Estimates, from a fitted model

# ML-estimated static dielectric constant; ML-estimated formation enthalpy per atom [eV/atom]; ML-estimated melting point [K]
CdH4C2S2N2O2 is 5.5, -0.52, 564
SrHf₀.₆Ti₀.₄O₃ is 55, -3.59, 2650
Cs₂ZnS₂O₆ (R-3m) is 7.0, -1.84, 973
CsK₂H₄Br₃O₂ is 6.1, -1.47, 572
Cs₀.₉₅Rb₀.₀₅FeS₂O₈ is 8.0, -1.78, 1011
Sr₂YbTaO₆ is 26.4, -3.53, 2640
Tl₀.₇₇Rb₀.₂₃I is 13.9, -0.86, 666
BaCaSi₂O₆ (P2₁/m) is 9.7, -3.39, 1750
Li₂GeSi₃O₉ is 6.4, -2.81, 1402
Ca3PrNb3Se12 is 22.1, -1.38, 1357
CsCoH₃ is 9.4, -0.19, 697
Sr₂BaSi₂O₇ is 10.9, -3.40, 1947
LiVZnTe₄ is 11.5, -0.51, 884
RbBe₄B₃S₉ (Pnma) is 6.8, -0.95, 1135
Ge₃Cu₂S₈ is 9.7, -0.42, 897
RbDyOs₃O₈ is 19.0, -1.76, 1698